Machine-learning estimates, not calculations

| Compound | Theory | Interface separation energy [J/m2] |
|---|---|---|
| P63/mmc Ti2GaC(0001) on I4/mmm In(001) | ML-r2SCAN+rVV10 | 3.14 |
| tetragonal Ti$_{5}$Se$_{4}$(110) covered by orthorhombic SrSn(010) | ML-r2SCAN+rVV10 | 0.77 |